Surrogate-model predictions

At the ML-predicted hybrid DFT (HSE06) level, migration of the Mn interstitial in rock-salt magnesia (Fm-3m, no. 225) (q=+3) shows a migration barrier of 0.88 eV.

At the ML-predicted hybrid DFT (HSE06) level, a defect pair of substitutional Cl on the Te site and substitutional Mg on the Zn site in zinc-blende ZnTe (remark: shallow levels aren't counted) shows a (+/-) charge transition level above the VBM of 1.75 eV.

At the ML-predicted hybrid DFT (HSE06) level, a defect pair of substitutional Ga on the Zn site and a Zn-site vacancy in cubic zinc(II) selenide shows a pairing energy (n-type limit, EF = Ec, positive if bound) of 0.87 eV.

According to ML-DFT (r2SCAN), Ni migration by the vacancy mechanism in SiC (P63mc) (4H, on Si's site, paired with a vacancy of Si, charge -2) has a migration barrier of 3.43 eV.